Surrogate-model predictions

Compound; Method; Remark; Result
P-3m1 NiTe2(0001) on Pm-3m MgAu(110); ML-predicted r2SCAN+rVV10; -; separation work 1.02 J m⁻²
cubic ScPd3(100) grown on tetragonal TaO2(100); ML-predicted r2SCAN+rVV10; -; separation work 2.01 J m⁻²
Fm-3m YN(100) on Pnma Sr2Si(100); ML-predicted r2SCAN+rVV10; -; separation work 0.65 J m⁻²
orthorhombic PdGe(111) grown on orthorhombic MgB4(001); ML-predicted r2SCAN+rVV10; this method failed a lab check: work of separation; separation work 2.72 J m⁻²
F-43m ZnS(110) on I41/amd TiO2(112); ML-predicted r2SCAN+rVV10; -; separation work 0.69 J m⁻²
Sc(0001)/NaTaO3(001) (orthorhombic perovskite type) interface; ML-predicted r2SCAN+rVV10; this method failed a lab check: a work of adhesion's change between two substrates; ideal work of separation (W_sep) 2.49 J m⁻²
orthorhombic ScAlN2(100) [wurtzite (11-20)] grown on trigonal MgBe2N2(0001); ML-predicted r2SCAN+rVV10; -; separation work 1.89 J m⁻²
Pnma Ni2Ge(001) on Pm-3m LuMg(110); ML-predicted r2SCAN+rVV10; -; separation work 4.06 J m⁻²